Surrogate-model predictions

At the ML-estimated r2SCAN+rVV10 level, a PtCoO2(01-12)/Ir(110) junction shows a work of separation per unit area of 3.15 J/m2.

According to ML-estimated r2SCAN+rVV10, the Pd(001)/GeO2(101) (rutile type) interface (remark: this method failed a lab check: a work of adhesion's change between two substrates) has an interface separation energy of 1.56 J/m2.

According to ML-estimated r2SCAN+rVV10, a NbIr(101)/InP(111)A junction (remark: this method failed a lab check: work of separation) has a work of separation per unit area of 2.5 J/m2.

At the ML-estimated r2SCAN+rVV10 level, a ThRh3(100)/Lu(10-10) junction shows a work of separation per unit area of 5.39 J/m2.